# Neural-network predictions for known or invented materials (not calculations)

[ML-r2SCAN] Ag4Ti2Cs3FrSe8 (space group C2/m): energy of formation = -1.07 eV per atom
[an ML model of the study of adsorption in HSE06 (starting from r2SCAN's structures)] AlRe2Ge (space group P4mm), (103) surface plane: adsorption energy of H by HSE06 = -0.94 eV